Estimates, from a fitted model

Keep in mind that the ML-estimated energy of formation of SrPuO3 is -3.5 eV/atom.

ThCoIr4 / ML-estimated formation enthalpy / -0.28 eV/atom